HfIr₃(111) grown on Pt₂Ge(112̄1); ML-r2SCAN+rVV10 (remark: this method failed a lab check); work of separation (WoS): 4.3 J/m²
Fe [Fm3̄m], isolated Hf solute atom; ML-r2SCAN; solution energy relative to the elemental solute: 0.3 eV